Surrogate-model predictions

crystal  functional  remark  work of separation (WoS) [J m⁻²]
Fm-3m Ag(111) on P-3m1 Nd2O2S(0001)  ML-estimated r2SCAN+rVV10  this method failed a lab check: work of separation  0.8
tetragonal CuGaSe2(101)/hexagonal CuScO2(11-22) junction  ML-estimated r2SCAN+rVV10  -  1.34